Rough figures, taken from calculations and perturbed at random

Formula  Symmetry  System  Functional  Remark  Result
wurtzite GaN  P63mc  carbon substituting for gallium next to lithium in place of one gallium atom  approximate HSE06  the host may rearrange around C_Ga–Li_Ga(+2)  thermodynamic charge transition level (+2/+1) from the valence band 0.11 eV
baddeleyite-type HfO2  -  carbon replacing an oxygen atom paired with calcium at a hafnium site  approximate HSE06  -  position of the -1/-3 level above the VBM 3.5 eV
2H-WS2  P63/mmc  Re on W's site next to a vacancy of S  approximate HSE06  -  thermodynamic charge transition level (+1/0) from the valence band -0.35 eV
diamond cubic Si  Fd-3m  Bi at a Si site paired with the Si vacancy  approximate HSE06  -  0/-1 charge-state transition energy above the VBM 0.73 eV
cubic Y2O3  Ia-3  Ca_Y-Ca_Y pair  approximate HSE06  -  ε(0/-2) − E_V 1.27 eV
Hf0.5Zr0.5O2 in hafnia's polar orthorhombic form, with Hf and Zr in alternate (001) planes  -  first-neighbour pair formed by the C-on-O substitution and a single N atom replacing O  approximate HSE06  a level of C_O–N_O may be missing  +1/0 ionization level above the VBM 4 eV
α-Al2O3  -  interstitial Cu atom directly beside the C_O substitutional defect  approximate HSE06  C_O–Cu_i(+4) may not be converged; the host may rearrange around C_O–Cu_i(+3); a level of C_O–Cu_i may be missing  transition level above valence band (+4/+3) 2.03 eV
zinc-blende GaP  -  vacancy left by a missing Ga atom next to one Te atom in place of a host P atom  approximate HSE06  -  E(+1/0) − E_VBM 0.2 eV
monoclinic Ga2O3  -  Zr on Ga's site next to interstitial O  approximate HSE06  -  +2/+1 ionization level above the VBM 0.9 eV
α-quartz GeO2  P3121  1NN complex of a single F atom replacing O with substitutional Y on the Ge site  approximate HSE06  -  transition level above valence band (+1/0) 1.14 eV
zinc-blende InP  -  beryllium atom occupying an indium site next to oxygen replacing a phosphorus atom  approximate HSE06  -  transition level above valence band (+2/0) 0.25 eV
crystalline InGaZnO4, with Ga and Zn ordered in rows  -  indium vacancy beside nitrogen replacing an oxygen atom  approximate HSE06  N_O–v_In(+4) may not be converged; N_O–v_In(+2) may not be converged  transition level for +4/+2 relative to the VBM 0.78 eV
2H-AlN  -  Ca on the Al sublattice directly beside one Hf atom in place of a host Al atom  approximate HSE06  at or just beyond a band edge in HSE06  -1/-2 thermodynamic level (from VBM) 5.95 eV